Properties predicted by machine learning for possibly hypothetical materials (not first-principles results)

* P63/mmc NbSe2(0001) on I41/amd HfSiO4(100): ML-r²SCAN+rVV10 (remark: this method failed a lab check) ideal work of separation 0.35 J/m^2
* P63/mmc BN(0001) on P-3m1 NiTe2(0001): ML-r²SCAN+rVV10 (remark: this method failed a lab check) ideal work of separation 0.35 J/m^2
* tetragonal AlGaAs2(100) [zincblende (110)] with a cubic ZnS(110) overlayer, fit 2: ML-r²SCAN+rVV10 (remark: this method failed a lab check) ideal work of separation 1.48 J/m^2
* cubic MgPd(110) with a hexagonal FeSn(0001) overlayer: ML-r²SCAN+rVV10 (remark: this method failed a lab check) ideal work of separation 2.56 J/m^2
* anti-Ruddlesden-Popper Ca4P2O(001) with an orthorhombic CaCl2(010) overlayer: ML-r²SCAN+rVV10 (remark: this method failed a lab check) ideal work of separation 0.53 J/m^2
* trigonal CdAs2O6(10-11) with a perovskite Ti3AlN(111) overlayer: ML-r²SCAN+rVV10 (remark: this method failed a lab check) ideal work of separation 4.70 J/m^2
* orthorhombic Ca2Si(001) with a cubic LiCl(100) overlayer: ML-r²SCAN+rVV10 (remark: this method failed a lab check) ideal work of separation 0.42 J/m^2
* cubic BaTe(100) with a fcc Cu(111) overlayer: ML-r²SCAN+rVV10 (remark: this method failed a lab check) ideal work of separation 1.00 J/m^2
* tetragonal CuInS2(110) with a hexagonal NbN(10-10) overlayer: ML-r²SCAN+rVV10 (remark: this method failed a lab check) ideal work of separation 0.60 J/m^2
* Pm-3m VRh3(100) on Fmmm Rb2P3(111): ML-r²SCAN+rVV10 (remark: this method failed a lab check) ideal work of separation 2.26 J/m^2
* P-3m1 ZrS2(0001) on P63/mmc Mg(10-11): ML-r²SCAN+rVV10 (remark: this method failed a lab check) ideal work of separation 1.08 J/m^2
* tetragonal CuInS2(101) with an orthorhombic Ba2ZnBi2(110) overlayer: ML-r²SCAN+rVV10 (remark: this method failed a lab check) ideal work of separation 0.92 J/m^2